A pair of B_Na and Na_B antisite defects in sodium lithium tetraborate (space group Fdd2, no. 43) (charge: 0) was studied in ML-r2SCAN meta-GGA, where its energy cost of swapping two nearby atoms equals 4.68 eV. a (10-14)-oriented Li2GdTlTe3 surface (space group R-3m, no. 166) was studied in ML-r²SCAN+rVV10, where its ionization potential (IP) equals 4.71 eV. Within ML-HSE06 + spin-orbit coupling, the interface of Si0.15625Ge0.84375 with In0.3125Al0.6875As on Si0.25Ge0.75(001) (remark: this method failed a lab check) is found to have a VBO (Si0.15625Ge0.84375 − In0.3125Al0.6875As) of 0.68 eV. crystalline Ti3Mo on an a-ZrO2 substrate, with 4.5 interfacial O atoms per nm² was studied in ML-r2SCAN meta-GGA (remark: a learned potential made the glass), where its ideal work of separation with unrelaxed surfaces equals 3.94 J m⁻². Within ML-r²SCAN+rVV10, hafnium(IV) telluride (space group P-3m1, no. 164) is found to have an orientation-averaged linear expansion coefficient α(300 K) of 14.6 ×10⁻⁶ K⁻¹. Sc4Ti5V2N10 (space group P3m1) was studied in ML-DFT (PBEsol), where its predicted bandgap energy equals 0.00 eV. bismuth oxyiodide monolayer/indium(001) was studied in ML-r²SCAN+rVV10, where its work of separation without relaxation equals 0.30 J m⁻². Interstitial O in NaBePO4 (space group P21/c) was studied in ML-HSE06 hybrid DFT (remark: further charges may be stable), where its (1+/0) charge transition level above the VBM equals 1.19 eV.